A fitted model's guesses for materials that may not exist.

When the orthorhombic Sc4Mn3Cr2Fe3 (332) surface [Imm2] is calculated with ML-DFT (r2SCAN), the work function is 3.55 eV.